{"formula": "LiLuTi2O6", "sg": "No. 26", "xc": "ML-r2SCAN shifted to the HSE06 gap", "optical absorption edge at 1 μm⁻¹ (direct transitions only) [eV]": 4.87}
{"formula": "Rb6Na3Np9Sc2Cu4O44", "sg": "No. 43", "xc": "ML-r2SCAN shifted to the HSE06 gap", "optical absorption edge at 1 μm⁻¹ (direct transitions only) [eV]": 2.43}
{"formula": "La2Al4V2ZnSnO17", "sg": "P-1", "xc": "ML-r2SCAN shifted to the HSE06 gap", "optical absorption edge at 1 μm⁻¹ (direct transitions only) [eV]": 4.56}
{"formula": "AgBi2LuS5", "sg": "Cmc21", "xc": "ML-r2SCAN shifted to the HSE06 gap", "optical absorption edge at 1 μm⁻¹ (direct transitions only) [eV]": 2.13}
{"formula": "SrAg2Se2", "sg": "P-3m1", "xc": "ML-r2SCAN shifted to the HSE06 gap", "optical absorption edge at 1 μm⁻¹ (direct transitions only) [eV]": 1.50}
{"formula": "SrCaW2O8", "sg": "C2/m", "xc": "ML-r2SCAN shifted to the HSE06 gap", "optical absorption edge at 1 μm⁻¹ (direct transitions only) [eV]": 5.98}
{"formula": "Ag2Sc2HfS6", "sg": "P-31m", "xc": "ML-r2SCAN shifted to the HSE06 gap", "optical absorption edge at 1 μm⁻¹ (direct transitions only) [eV]": 2.55}
{"formula": "ErSeF", "sg": "No. 59", "xc": "ML-r2SCAN+rVV10 shifted to the HSE06 gap", "optical absorption edge at 1 μm⁻¹ (direct transitions only) [eV]": 3.79}
{"formula": "CaBiSe2Cl", "sg": "No. 129", "xc": "ML-r2SCAN+rVV10 shifted to the HSE06 gap", "optical absorption edge at 1 μm⁻¹ (direct transitions only) [eV]": 1.16}
{"formula": "KNiCoF6", "sg": "No. 5", "xc": "ML-r2SCAN+U shifted to the HSE06 gap", "optical absorption edge at 1 μm⁻¹ (direct transitions only) [eV]": 3.48}
{"formula": "La3YSn4O14", "sg": "No. 166", "xc": "ML-r2SCAN shifted to the HSE06 gap", "optical absorption edge at 1 μm⁻¹ (direct transitions only) [eV]": 5.02}
{"formula": "CsRbMgI4", "sg": "No. 107", "xc": "ML-r2SCAN+rVV10 shifted to the HSE06 gap", "optical absorption edge at 1 μm⁻¹ (direct transitions only) [eV]": 4.39}
{"formula": "Ca2BiYbO6", "sg": "No. 14", "xc": "ML-r2SCAN shifted to the HSE06 gap", "optical absorption edge at 1 μm⁻¹ (direct transitions only) [eV]": 3.78}
{"formula": "MnCrNbO6", "sg": "No. 149", "xc": "ML-r2SCAN shifted to the HSE06 gap", "optical absorption edge at 1 μm⁻¹ (direct transitions only) [eV]": 2.70}
{"formula": "ZnBeSe2", "sg": "Pmc21", "xc": "ML-r2SCAN shifted to the HSE06 gap", "optical absorption edge at 1 μm⁻¹ (direct transitions only) [eV]": 3.64}
{"formula": "ordered LiGaTe1.5Se0.5", "sg": "No. 5", "xc": "ML-r2SCAN+rVV10 shifted to the HSE06 gap", "optical absorption edge at 1 μm⁻¹ (direct transitions only) [eV]": 2.75}
{"formula": "Hf2H6KNO4Mo2", "sg": "P21/c", "xc": "ML-r2SCAN+rVV10 shifted to the HSE06 gap", "optical absorption edge at 1 μm⁻¹ (direct transitions only) [eV]": 2.11}
{"formula": "Li2NiCl4", "sg": "No. 65", "xc": "ML-r2SCAN+U shifted to the HSE06 gap", "optical absorption edge at 1 μm⁻¹ (direct transitions only) [eV]": 4.84}
{"formula": "Li2SrSnS4", "sg": "No. 121", "xc": "ML-r2SCAN shifted to the HSE06 gap", "optical absorption edge at 1 μm⁻¹ (direct transitions only) [eV]": 4.03}
{"formula": "MnHBr3", "sg": "No. 33", "xc": "ML-r2SCAN+rVV10 shifted to the HSE06 gap", "optical absorption edge at 1 μm⁻¹ (direct transitions only) [eV]": 4.82}
{"formula": "Mn2O2(AsO4)(As2O7)", "sg": "P21/c", "xc": "ML-r2SCAN+U shifted to the HSE06 gap", "optical absorption edge at 1 μm⁻¹ (direct transitions only) [eV]": 2.21}
{"formula": "C7H5Br2SO", "sg": "No. 19", "xc": "ML-r2SCAN+rVV10 shifted to the HSE06 gap", "optical absorption edge at 1 μm⁻¹ (direct transitions only) [eV]": 3.94}
{"formula": "HgMnF6", "sg": "No. 148", "xc": "ML-r2SCAN shifted to the HSE06 gap", "optical absorption edge at 1 μm⁻¹ (direct transitions only) [eV]": 4.50}
{"formula": "K12Ba2Ca3H3S3Cl19", "sg": "No. 1", "xc": "ML-r2SCAN+rVV10 shifted to the HSE06 gap", "optical absorption edge at 1 μm⁻¹ (direct transitions only) [eV]": 5.09}